The following values are all machine-learning estimates of the named functional's results, rather than calculations or measurements. Some random noise has been added.

In the case of Ge (Fd-3m) containing interstitial Fe and an extra O atom between lattice sites as nearest neighbours, the pair binding energy (neutral charge states, negative if unbound) from ML-HSE06 is 0.11 eV.
Note on the N-on-Ge substitution in the first coordination shell of a substitutional Zn atom in germanium (remark: all defects neutral): defect-defect binding energy with ML-HSE06 is 2.0 eV.
The ML-HSE06 result for the defect-pair binding energy (all species neutral, positive for attraction) of the first-neighbour pair formed by an extra O atom between lattice sites and one Mo atom in an interstitial position in germanium is 0.8 eV.
For one Zn atom in place of a host Si atom adjacent to interstitial Co in SiGe, ordered as zinc blende (the real alloy is random), the ML-HSE06 pair binding energy (energy of the isolated neutral defects minus that of the neutral pair) is about 1.8 eV.
ML-HSE06 puts the pairwise binding energy for W occupying one Si site adjacent to the Sn_Si substitutional defect in SiGe (remark: all defects neutral) at about 0.4 eV.
With the ML-HSE06 functional, the binding energy for a complex of a single W atom replacing Ge and the Cu-on-Si substitution at nearest-neighbour separation in SiGe, ordered as zinc blende (the real alloy is random) (remark: all defects neutral) works out to 1.0 eV.
The predicted total complex binding energy (summed formation energies of the neutral constituents minus that of the neutral cluster) for the vacancy-centred B2S2V cluster in Si (Fd-3m), using ML-HSE06, is 7.3 eV.
